At the ML-r2SCAN+U and HSE06 level, NiCu2TeO6 (space group C2/c, No. 15) shows a highest infrared intensity among the vibrational modes of 1013 km/mol.

At the ML-r2SCAN+rVV10 and r2SCAN level, BiSbBS4 (space group C2, No. 5) shows a highest infrared intensity among the vibrational modes of 1082 km/mol.

According to ML-DFT-r2SCAN, Li3ScB2O6 (space group P21/c, No. 14) has a highest infrared intensity among the vibrational modes of 2004 km/mol.

According to ML-r2SCAN+rVV10 and r2SCAN, antimony sulfide (space group Pnma, No. 62) has a highest infrared intensity among the vibrational modes of 1568 km/mol.

According to ML-DFT-r2SCAN, the aluminum chromium selenide AlCrSe3 (space group Pnma, No. 62) has a highest infrared intensity among the vibrational modes of 336 km/mol.

According to ML-DFT-r2SCAN, the silver rhodium oxide AgRhO2 (space group R-3m, No. 166) has a highest infrared intensity among the vibrational modes of 1138 km/mol.

At the ML-DFT-r2SCAN level, KMg2BO3Cl2 (space group R32, No. 155) shows a highest infrared intensity among the vibrational modes of 2273 km/mol.

At the ML-DFT-r2SCAN level, Ca2Y6NiTe4S8 (space group Cmcm) shows a highest infrared intensity among the vibrational modes of 1601 km/mol.